According to ML-r2SCAN meta-GGA, IrCoZn₄Si₂ (P6̄m2) has a plasma frequency ωp of 4.9 eV.
According to ML-r2SCAN meta-GGA, Mg2Rh5AgB2 (P4/mbm) has a plasma frequency ωp of 4.4 eV.
At the ML-r²SCAN+rVV10 level, Tl₄S₃ (R3̄m) shows a plasma frequency ωp of 1.4 eV.
At the ML-r2SCAN meta-GGA level, La₃Rh₂Pt (P6₃/mcm) shows a plasma frequency ωp of 3.2 eV.
At the ML-r2SCAN meta-GGA level, Ni₆BIr₂Au₆ (I4/mmm) shows a plasma frequency ωp of 4.0 eV.
At the ML-r2SCAN meta-GGA level, Ba₂ZrZn₅Sn₂Pd₂Pt₂ (R3m) shows a plasma frequency ωp of 3.3 eV.
At the ML-r2SCAN meta-GGA level, W₂Ir₃Ga (P4/mmm) shows a plasma frequency ωp of 6.2 eV.
At the ML-r2SCAN meta-GGA level, Ca₃In₆Ga₂Pd₁₇ (I4̄m2) shows a plasma frequency ωp of 3.6 eV.
According to ML-r2SCAN meta-GGA, BaCo₃As₃Pd₅ (Pmc2₁) has a r2SCAN plasma frequency of 2.1 eV.
At the ML-r2SCAN meta-GGA level, MnCo2ZnC (P4/mmm) shows a plasma frequency ωp of 3.0 eV.
At the ML-r2SCAN meta-GGA level, NbInGaCo3Ni4 (F-43m) shows a plasma frequency ωp of 2.7 eV.
At the ML-r2SCAN meta-GGA level, Ca₃Y₆AsP₁₄Pd₁₅ (P3m1) shows a plasma frequency ωp of 3.0 eV.
At the ML-r2SCAN meta-GGA level, ZnMgAl14 (Amm2) shows a plasma frequency ωp of 9.3 eV.
At the ML-r2SCAN meta-GGA level, MgPd₂Sn₅ (Immm) shows a plasma frequency ωp of 5.1 eV.
According to ML-r2SCAN meta-GGA, ZrCo₂Be₂ (C2/m) has a plasma frequency ωp of 3.0 eV.
At the ML-r2SCAN meta-GGA level, V₂AlPt₉ (P4/mmm) shows a plasma frequency ωp of 3.4 eV.